Estimates only: a machine-learned model predicted what each named method would give, and no value below is a calculation or measurement. Some random noise has been added.

Based on ML-estimated r2SCAN meta-GGA, the segregation energy per dopant atom for Bi occupying one Si site sitting between the ZrGe film and the Si(111) surface (remark: an idealized interface) is estimated at -1.0 eV.
The capture energy (drop in energy on adding one neutral interstitial to the neutral cluster) for a cluster of one S substituted next to a vacancy in diamond-cubic Ge (Fd-3m, No. 227) after capturing an extra Pt atom between lattice sites, according to ML-estimated HSE06 hybrid DFT, is about 3.4 eV.
Checked the ML-estimated r2SCAN meta-GGA work of separation (relaxed separated slabs minus the joined interface, per unit area, with the impurity on its preferred side) for CuAu(101) on C54-structured TiSi$_2$(111) with 8.9 atoms of O per square nanometre between them (remark: not checked against measurements) and got about 0.5 J m⁻².
With ML-estimated HSE06 hybrid DFT, the binding energy (positive if bound) for neutral pair from neutral constituents for the complex formed by an Au interstitial defect and the Si vacancy in ZrSiO4 (I41/amd, no. 141) is 8.4 eV.
The association energy (energy cost of separating the pair) for neutral defects obtained with ML-estimated HSE06 hybrid DFT for a pair made of a substitutional bromine atom and a substitutional germanium atom in Si (silicon) is 0.63 eV.
We report the ML-estimated HSE06 hybrid DFT stepwise interstitial binding energy for an extra Mn atom between lattice sites trapped by the Mg2V complex in diamond-cubic germanium (Fd-3m) (remark: all defects neutral) as 2.4 eV.
The predicted work of separation after relaxation for W(110) in contact with PtSi(111) across an interface containing a sheet density of 6.8e14 S atoms per cm² (remark: not checked against measurements), using ML-estimated r2SCAN meta-GGA, is about 0.89 J m⁻².
The ML-estimated HSE06 hybrid DFT prediction for the E_bind (neutral pair from neutral constituents, positive if bound) of the Auᵢ-Sb_O complex in hexagonal lanthanum oxide (#164) is 1.3 eV.
